These calculated values have been blurred a little, so none is exact

silicon, interstitial O atom in the first coordination shell of Pt at a site normally held by Si / approximate HSE06 / energy gain upon Pt_Si(0) + O_i(0) → Pt_Si–O_i(0): 0.72 eV
polar orthorhombic HfO2 (Pca21), interstitial H atom and substitutional N on the O site side by side / approximate HSE06 / reaction energy gain for N_O(-1) + H_i(+1) → N_O–H_i(0): 0.68 eV
monoclinic ZrO2 (P21/c), nearest-neighbour configuration of C substituting for O and Cl occupying one O site / approximate HSE06 (remark: a level of C_O–Cl_O may be missing) / charge-neutral pair binding energy: 2.59 eV
wurtzite AlN, nearest-neighbour configuration of S at a site normally held by N and a single Mg atom replacing Al / approximate HSE06 / ε(+1/0) above the valence band maximum: 0.38 eV
zinc-blende GaAs, S on As's site next to a vacancy of Ga / approximate HSE06 / -1/-2 level relative to the VBM: 0.36 eV
θ-Al2O3 (C2/m), first-neighbour pair formed by the Si_Al substitutional defect and substitutional N on the O site / approximate HSE06 / binding energy (positive if they attract) (between neutral defects): 4.68 eV
beta-Si3N4 (P63/m), Al in place of one Si atom paired with Mg on the Si site / approximate HSE06 / neutral-state association energy: 0.27 eV
cubic Y2O3, nearest-neighbor pair of interstitial H and a Zr atom occupying an Y site / approximate HSE06 / stabilization energy of the pair in Zr_Y(-1) + H_i(-1) → Zr_Y–H_i(-2): -0.21 eV
bulk 2H-WS2, single C atom replacing S and Mo occupying one W site on neighbouring sites / approximate HSE06 / binding energy for all-neutral constituents: 0.18 eV
SnO2 (P42/mnm), migration of interstitial magnesium, rutile, charge +2 / approximate r2SCAN / activation energy for migration (along [0 0 1]): 0.46 eV
Cu (Fm-3m), Mn migration by the vacancy mechanism, fcc, on Cu's site, paired with a vacancy of Cu / approximate r2SCAN / diffusion barrier (in all three dimensions): 1.16 eV
zinc-blende InP, interstitial Hf in the +4 charge state / approximate r2SCAN / long-range migration barrier (in all three dimensions): 2.58 eV